Predictions of a model fitted to DFT for real and hypothetical materials

[ML-HSE06 + spin-orbit coupling] Ga0.5In0.5Sb/MgTe0.25Se0.75 interface (substrate: GaSb(001)) (remark: this method failed a lab check): conduction-band edge of the second layer above that of the first layer = 0.6 eV
[ML-r²SCAN] ZnGeSbB in Cc, (010) surface, from the bulk band edges: E_vac − E_VBM = 4.5 eV
[ML-HSE06 on a learned potential's paths] RbBaLuTeO6 in F-43m, V_O migration, ion charge: -2, path: the easiest: migration energy = 0.9 eV
[ML-r2SCAN+rVV10] a-(SnO2)0.807(In2O3)0.061(Ga2O3)0.044(TiO2)0.088 (remark: a learned potential made the glass): Young's modulus (Y) = 127 GPa